At the ML-r2SCAN level, hexagonal Ni6ZnSb (P-6m2) shows a formation energy of -0.1 eV per atom.
At the ML-r2SCAN level, FeTaB metallic glass (atomic ratio Fe:Ta:B = 62:14:24) (remark: a learned potential made the glass) shows a density of 9.4 g/cm³.
According to ML-HSE06+SOC, Cd0.3125Mg0.6875S0.625Te0.375/Hg0.5625Zn0.4375Se on GaAs(001) (remark: this method failed a lab check) has an electron barrier from the first layer into the second of -1.3 eV.
At the ML-PBEsol level, cubic Hf3Ni3Sb4 (I-43d) shows a bulk modulus of 141 GPa.
At the ML-HSE06 level, the (102) surface of LaZn2PN4 (I-42m) (from the bulk band edges) shows an ionization potential of 4.9 eV.
At the ML-r2SCAN, quasi-harmonic to first order level, trigonal BaCoGe (P-3m1) shows a mean linear thermal expansion at 300 K by r2SCAN of 15 10⁻⁶/K.
According to ML-r2SCAN, LiNp2AgO6 (Pm) has a bulk modulus of 97 GPa.
According to ML-r2SCAN, Al4Cu3Pd (P213) has a bulk modulus of 133 GPa.